# Output of a DFT surrogate for materials that may not exist (not first-principles results)

Calculations on Ga8Fe3Si2 [F-43m] with ML-r²SCAN yield an absolute value of the spin polarization at EF of 1.1 %.
With ML-HSE06 + spin-orbit coupling, we obtain for an In0.125Al0.5625Ga0.3125N/ZnO heterostructure, strained to ZnO (0001) an estimated Eg(In0.125Al0.5625Ga0.3125N) of 3.50 eV.
With ML-r²SCAN+rVV10, we obtain for Na3Ba3GaP4 [P63mc] a m* of holes parallel to the (001) plane of 1.55 m_0.
With ML-r²SCAN+U+rVV10 shifted to the HSE06 gap, we obtain for AlOF [Pmmn] an index of refraction n for 589 nm light of 1.55.